Machine-learning estimates, not calculations

Crystal; Space group; Case; Method; Remark; Result
diamond cubic Si; Fd-3m; Au on Si's site next to Zn on Si's site; estimated hybrid DFT (HSE06); shallow levels aren't counted; trap level E_t − E_v (0/−) 0.38 eV
monoclinic hafnium oxide; P2_1/c; P replacing Hf adjacent to Al replacing Hf; ML-estimated hybrid DFT (HSE06); shallow levels aren't counted; trap level E_t − E_v (+/0) 0.77 eV
monoclinic zirconia; P2_1/c; Nb replacing Zr adjacent to Mn replacing Zr; ML-hybrid DFT (HSE06); shallow levels aren't counted; trap level E_t − E_v (2−/3−) 4.86 eV
A-type lanthanum oxide; -; Se replacing O adjacent to Mn replacing La; surrogate hybrid DFT (HSE06); shallow levels aren't counted; trap level E_t − E_v (2+/0) 1.81 eV
theta-Al2O3; C2/m; La on Al's site next to interstitial H; surrogate hybrid DFT (HSE06); shallow levels aren't counted; trap level E_t − E_v (+/−) 4.4 eV